Provenance: each value below was estimated by a machine-learned model emulating the named method, and none was calculated or measured. Some random noise has been added.

Our ML-estimated HSE06 estimate of the neutral complex binding energy for an extra C atom between lattice sites and one Nb atom in place of a host Si atom in adjacent positions in the SiGe, ordered as zinc blende (the real alloy is random) lattice is about 2.36 eV.
What does ML-estimated HSE06 give for the pair binding energy of the nearest-neighbour pair of a single Bi atom replacing Ge and a substitutional Re atom in Ge (remark: all defects neutral)? about 1.0 eV.
Based on ML-estimated HSE06, the attachment energy (one extra neutral interstitial joining a neutral cluster, positive if bound) for Ge containing one Zn atom in an interstitial position attached to the vacancy-centred P2V cluster is estimated at 4.8 eV.
The ML-estimated HSE06 result for the sequential binding energy (energy with which the preformed neutral cluster holds one further neutral interstitial) of the Mn interstitial attached to a monovacancy with two Ga substituted in its first shell in Si (Fd-3m) is 2.4 eV.
Turning to Mg on the Ge sublattice with one C atom in an interstitial position as its nearest neighbour in SiGe, ordered as zinc blende (the real alloy is random), the ML-estimated HSE06 neutral complex binding energy amounts to 2.7 eV.
The value we adopt for the ML-estimated HSE06 pair binding energy (energy of the isolated neutral defects minus that of the neutral pair) of Ge (Fd-3m) with an extra C atom between lattice sites sitting right next to a substitutional Re atom is about 2.7 eV.
The ML-estimated HSE06 data give the defect-pair binding energy (all species neutral, positive for attraction) for a complex of interstitial Li and a substitutional Ti atom at nearest-neighbour separation in germanium as 0.75 eV.
If ML-estimated HSE06 is used for the 1NN complex of a single Mn interstitial with one Na atom in an interstitial position in Ge, the resulting neutral binding energy (referenced to the two isolated neutral defects, positive if pairing is favoured) is 1.16 eV.
The ML-estimated HSE06 result for the total binding energy (fully separated minus clustered, neutral charge states throughout) of the dopant-decorated vacancy Te2SiV in Ge (Fd-3m) is 4.9 eV.
